According to ML-r2SCAN+rVV10, Sc<sub>3</sub>SnS<sub>4</sub> (space group #166) has a heat of formation of -1.82 eV per atom.
At the ML-r2SCAN level, Ta<sub>3</sub>O<sub>6</sub>P (space group #183) shows a m<sub>e</sub>* of 1.14 m0.
According to ML-r2SCAN+rVV10, a NpRh<sub>2</sub>K<sub>2</sub>S<sub>6</sub>(1 0 0) slab (space group #12) has a valence band maximum below the vacuum level of 2.81 eV.
At the ML-r2SCAN level, ordered Ba<sub>0.8</sub>Sr<sub>0.2</sub>S (space group #82) (temperature: 300) shows a κ<sub>L</sub> (avg., isotopically pure, 300 K, r2SCAN-BTE) of 3.3 W/mK.
According to ML-r2SCAN, Zn2FeGe2Au6 (space group P-6m2) has a heat of formation of 0.02 eV per atom.
At the ML-r2SCAN level, the (0001) surface of Zr2MnZn6 (space group P-3m1) shows an electron work function of 4.15 eV.
According to ML-r2SCAN, Co<sub>4</sub>GaPa<sub>6</sub>Si<sub>11</sub> (space group #164) has a shear elastic modulus of 85 GPa.
At the ML-r2SCAN+rVV10 level, a-Sb–Se–S (23 at.% Sb, 55 at.% Se and 22 at.% S) (remark: a learned potential made the glass) shows an elastic modulus (E) of 16.6 GPa.
According to ML-r2SCAN+U, Mn<sub>2</sub>ZnF<sub>6</sub> (space group #162) (at 300 K) has a lattice thermal conductivity κ<sub>pure</sub> of isotopically pure material of 4.6 W/mK.
According to ML-r2SCAN+rVV10, VTc(100) [Pm-3m] deposited on CdSnP<sub>2</sub>(100) [I-42d] (remark: this method failed a lab check) has a work of separation of 3.56 J/m^2.
According to ML-HSE06, Cd<sub>2</sub>GeTe<sub>4</sub> (space group #121) has a predicted electronic band gap of 1.55 eV.
According to ML-r2SCAN with HSE06 band edges, CrP2 on Cd2SeTe(001) (remark: this method failed a lab check) has an n-type Schottky barrier of 0.19 eV.
At the ML model of a dielectric-dependent hybrid+SOC level, a SrHfO<sub>3</sub>/KNbO<sub>3</sub> heterostructure, coherently strained to (001)-oriented GdScO<sub>3</sub> (remark: this method failed a lab check) shows a band offset VBM(first layer) − VBM(second layer) of -0.35 eV.
At the ML-r2SCAN+rVV10 level, CaMg<sub>2</sub>Sb<sub>2</sub>(10-11) [P-3m1] deposited on CsAuCl<sub>3</sub>(001) [I4/mmm] (remark: this method failed a lab check) shows a work of separation of 0.48 J/m^2.
According to ML-r2SCAN+rVV10, VHOSe (space group #160) has a hole eff. mass of 1.54 m0.
At the ML-r2SCAN level, an AlLa<sub>2</sub>N<sub>3</sub>(0 0 1) slab (space group #15) shows a surface energy per unit area of 1.32 J/m^2.
At the ML-r2SCAN level, Hf<sub>2</sub>Ga<sub>3</sub>/3C-SiC(110) shows a γ<sub>int</sub> of 2.11 J/m^2.
According to an ML model of a dielectric-dependent hybrid+SOC, a KNbO<sub>3</sub>/PbZr<sub>0.25</sub>Ti<sub>0.75</sub>O<sub>3</sub> heterostructure, coherently strained to (001)-oriented CaTiO<sub>3</sub> (remark: this method failed a lab check) has a band offset CBM(second layer) − CBM(first layer) of 0.57 eV.
At the ML-r2SCAN+rVV10 with HSE06 band edges level, F-43m ZnS(110) on I4/mcm BaTe2(112) shows a band offset VBM(film) − VBM(substrate) of -1.68 eV.
At the ML-r2SCAN+rVV10 with HSE06 band edges level, strontium on the silver site (SrAg) in In<sub>3</sub>AgP<sub>2</sub>Se<sub>2</sub> (space group #115) (remark: further charges may be stable) shows an ε(0/+) − E<sub>v</sub> of 0.92 eV.
According to ML-r2SCAN+rVV10 with HSE06 band edges, a LaCuO<sub>2</sub>(01-12) [R-3m]/NdScO<sub>3</sub>(001) [Pnma] stack (remark: 4f levels left out) has a band offset VBM(film) − VBM(substrate) of 0.89 eV.
At the ML-HSE06+SOC level, AlAs0.5625Sb0.4375/In0.75Al0.25As on In0.75Al0.25As(001) (remark: this method failed a lab check) shows a band offset VBM(first layer) − VBM(second layer) of 0.09 eV.
At the ML model of the study of a defect (r2SCAN, against HSE06's band edges) level, a hydrogen interstitial defect (H<sub>i</sub>) in RhSc<sub>3</sub>O<sub>6</sub> (space group #148) (remark: further charges may be stable) shows a mid-gap defect formation energy in the most favourable chemical-potential limit of 1.65 eV.
According to ML-r2SCAN and r2SCAN+rVV10, SnCaSr<sub>2</sub>Te<sub>4</sub> (space group #10) has an ε<sub>∞</sub> of 7.47.
At the ML-HSE06 level, Te on Rb's site in RbBeScTe3 (space group Cmcm) (remark: further charges may be stable) shows an ε(0/+) − E<sub>v</sub> of 0.40 eV.
According to ML-r2SCAN, a Re<sub>2</sub>CN<sub>3</sub>(1 0 -1) slab (space group #4) has a surface energy per unit area of 2.25 J/m^2.
At the ML-r2SCAN level, the (10-10) surface of Li2Ba2Cu15 (space group R-3m) shows an electron work function of 2.90 eV.
According to ML-HSE06, Nd on Zn's site in Zn8TeSe7 (space group F-43m) (remark: further charges may be stable; 4f levels left out) has an ε(0/+) − E<sub>v</sub> of 2.12 eV.
According to ML-r2SCAN+rVV10, a-BiSrO<sub>x</sub> (Bi:Sr = 58:42) (remark: a learned potential made the glass) has a per-atom formation energy of -1.93 eV per atom.
At the ML model of a dielectric-dependent hybrid+SOC level, β-Al1.25Ga0.75O3/β-Al0.75In0.25GaO3 on β-Al0.5Ga1.5O3(010) (remark: this method failed a lab check) shows a band offset VBM(first layer) − VBM(second layer) of -0.10 eV.
According to ML-r2SCAN, RuCo<sub>6</sub>Mn<sub>5</sub> (space group #65) has a heat of formation of -0.06 eV per atom.
According to ML-r2SCAN, the (10-1) surface of Sc2PtRhGe2 (space group P21/m) has a surface energy per unit area of 1.59 J/m^2.